Surrogate-model predictions

{"compound": "tetragonal MnIr(110)/cubic TmAu(100) interface", "method": "ML-estimated r2SCAN+rVV10", "work of interfacial separation [J/m2]": 3.57}